Output of a DFT surrogate (not calculations)

| crystal | method | remark | estimated E_Tauc [eV] |
|---|---|---|---|
| amorphous La52Al27Hf21 oxide | ML-r²SCAN with HSE06's shift | a learned potential made the glass; this method failed a lab check | 5.5 |
| amorphous Al55Hf45 oxynitride with 12% N | ML-r²SCAN with HSE06's shift | a learned potential made the glass; this method failed a lab check | 4.7 |
| amorphous Y52Si34Sc14 oxide | ML-r²SCAN with HSE06's shift | a learned potential made the glass; this method failed a lab check | 6.0 |
| non-crystalline Ga18Nb11Se71 | ML-r²SCAN with HSE06's shift | a learned potential made the glass; this method failed a lab check | 1.4 |
| non-crystalline Si45As9Te38S8 | ML-r²SCAN with HSE06's shift | a learned potential made the glass; this method failed a lab check | 1.2 |
| non-crystalline Al0.47Ba0.24Sr0.2Ca0.09O0.823N0.274 | ML-r²SCAN with HSE06's shift | a learned potential made the glass; this method failed a lab check | 3.5 |
| non-crystalline Ta32Ge31Sb37 | ML-r²SCAN with HSE06's shift | a learned potential made the glass; this method failed a lab check | 1.5 |
| non-crystalline Si0.58Sr0.23Al0.19O0.803N0.581 | ML-r²SCAN with HSE06's shift | a learned potential made the glass; this method failed a lab check | 4.9 |
| non-crystalline Hf0.91B0.09O0.782N0.782 | ML-r²SCAN with HSE06's shift | a learned potential made the glass; this method failed a lab check | 3.3 |
| non-crystalline Al4Sb4Te92 | ML-r²SCAN with HSE06's shift | a learned potential made the glass; this method failed a lab check | 0.5 |
| amorphous Hf75Al18Te7 oxynitride with 6% N | ML-r²SCAN with HSE06's shift | a learned potential made the glass; this method failed a lab check | 4.3 |
| amorphous Ge15Sb14Te68Se3 | ML-r²SCAN with HSE06's shift | a learned potential made the glass; this method failed a lab check | 0.6 |
| amorphous Si51Sr31Ba18 oxide | ML-r²SCAN with HSE06's shift | a learned potential made the glass; this method failed a lab check | 5.9 |
| non-crystalline 98HfO2·2Al2O3 | ML-r²SCAN with HSE06's shift | a learned potential made the glass; this method failed a lab check | 5.5 |
| amorphous Hf38Al32Co18Si12 oxide | ML-r²SCAN with HSE06's shift | a learned potential made the glass; this method failed a lab check | 4.7 |
| non-crystalline In18Ag4Ge47Te31 | ML-r²SCAN with HSE06's shift | a learned potential made the glass; this method failed a lab check | 0.3 |